monoclinic Mg2 Te3 Zn1 [Cc, #9] was studied in ML-r2SCANh, where its clamped-ion dielectric permittivity ε(∞) equals 5.59.